Estimates, from a fitted model

# ML-estimated enthalpy of formation [eV/atom]; ML-estimated melting point [kelvin]; ML-estimated Young modulus [gigapascals]; ML-estimated volume per atom V₀ [Å³/atom]; ML-estimated bulk modulus [GPa]
CeBr2 (cerium bromide) is -2.07 1200 28 32 20.9
BaLa3HI10 is -1.75 980 26 39 22.2
Cu0.44Cd0.56 is -0.04 850 90 16.6 87
Cr8S (chromium sulfide) is -0.13 1800 250 12.0 167
Sn2Cu is -0.05 670 80 21 72
tantalum(V) iodide is -0.47 660 18 39 11.2
RbNaBr2 is -1.95 900 21 34 16.3
Ti2MnGe (titanium manganese germanide) is -0.52 1700 170 15.0 133
K2EuSn4Cl13 (potassium europium tin chloride) is -1.62 580 22 29 18.6
Sr2FeBrN2 is -1.16 1300 77 20 57
CuH6MoO7 is -1.23 680 50 9.8 35.1
InP3F18 is -2.73 350 21 13.7 12.5
VCl (vanadium chloride) is -1.16 1200 50 18.3 34.9
Na6Ti2O7 is -2.48 1300 76 13.9 58
Al4Te4C is -0.49 1300 58 26 40.4
Gd2Co3Si2P2O15 is -2.74 1600 140 11.5 108
molybdenum monocarbide is -0.19 2900 546 10.3 351
RbSmF4 (rubidium samarium fluoride) is -3.96 1300 57 16.9 49.1
ErNbS4 (erbium niobium sulfide) is -1.56 1600 74 21 76
NaAgS2 [I-42d] is -0.57 760 31 22 30.5
GdPd5 is -0.50 1900 150 17.1 147
Y2Mo5O18 (yttrium molybdenum oxide) [Pbcn] is -2.41 1200 61 15.9 37.3
RbCuBr3 (rubidium copper bromide) [P63/mmc] is -1.15 710 18 29 14.9
Ba2YbSbO2 is -2.53 1800 75 25 58